ML estimates for real and hypothetical materials:

ML-RPBE run on triclinic Nb2LaN3(1-10) surface [No. 1] finished: E_ads(O) from RPBE = -2.24 eV